Q: What does ML-r²SCAN give for Al8 Ba1 Cu4 (space group I4/mmm)?
A: The interband part of Im ε(ω) at a photon energy of 2 eV is 36.